Ti4Co4Si7 [I4/mmm]; ML-DFT (r2SCAN); Poisson's ratio (μ) 0.224
SiAsSe [Pnna]; ML-r²SCAN+rVV10; F_vib(298 K) -8 meV atom⁻¹
Th2Ni6Ru3Rh4 [P-3m1]; ML-DFT (r2SCAN); longitudinal acoustic velocity 5.10 km/s
AlGaP2 [I-42d], C on P's site, in the growth that favours it most; ML-r²SCAN with HSE06 band edges (remark: further charges may be stable); energy of formation for net charge -1 with the electron chemical potential at the VBM 2.43 eV
La6NiAu2 [P-3m1]; ML-DFT (r2SCAN); energy gain of the FM state over the most stable alternative spin configuration 0 meV per magnetic atom
BaBeSiSe4 [Ama2]; ML-r²SCAN+rVV10; electron density-of-states effective mass 0.69 m0
Y2(SO3)3 [P21/c]; ML-DFT (r2SCAN); highest zone-centre LO frequency 1131 cm^-1
Ta2Si on O-terminated diamond(111); ML-r²SCAN with HSE06 band edges (remark: this method failed a lab check); Schottky barrier Φp 2.04 eV